Calculated results with some random noise added

approximate HSE06 run on alpha-gallium(III) nitride, pair made of hydrogen in an interstitial position and a tin dopant on a gallium site finished: binding energy (Sn_Ga[+1] + H_i[+1] → (Sn_Ga–H_i)[+2], positive if bound) = -0.18 eV
approximate HSE06 run on monoclinic hafnia, pair made of nitrogen in an interstitial position and a titanium dopant on a hafnium site (remark: Ti_Hf–N_i(-3) can rearrange into a lower defect; Ti_Hf–N_i can rearrange into a lower defect) finished: (-1/-3) charge transition level above the VBM = 3.48 eV
approximate HSE06 run on zinc-blende AlAs (F-43m), Si on Al's site next to Si on Al's site finished: binding energy (Si_Al[+1] + Si_Al[+1] + 2 e⁻ → (Si_Al–Si_Al)[0], positive if bound) = 0.95 eV
approximate HSE06 run on zinc-blende CdTe (F-43m), Ag on Cd's site next to a vacancy of Cd (remark: Ag_Cd–v_Cd can rearrange into a lower defect) finished: binding energy (Fermi energy at the valence band edge, positive if bound) = 0.13 eV
approximate HSE06 run on wurtzite AlN (P63mc), Y on Al's site (remark: at or just beyond a band edge in HSE06) finished: (0/-1) charge transition level above the VBM = 5.29 eV
approximate HSE06 run on 4H-silicon carbide, pair made of a silicon antisite on the carbon site and a germanium dopant on a silicon site (remark: Ge_Si–Si_C(+1) can rearrange into a lower defect; Ge_Si–Si_C(0) can rearrange into a lower defect) finished: (+1/0) charge transition level below the CBM = 2.99 eV
approximate HSE06 run on anatase titania (I41/amd), pair made of an yttrium dopant on a titanium site and a magnesium dopant on a titanium site (remark: the host may rearrange around Mg_Ti–Y_Ti(+1); a lower state of Mg_Ti–Y_Ti(+1) may be missing; the host may rearrange around Y_Ti(+1)) finished: binding energy (Mg_Ti[0] + Y_Ti[+1] → (Mg_Ti–Y_Ti)[+1], positive if bound) = 0.92 eV
approximate r2SCAN run on WSe2 (tungsten diselenide) (P63/mmc), silicon diffusing interstitially, bulk 2H, +2 charge state finished: migration barrier in the (0 0 1) plane = 1.51 eV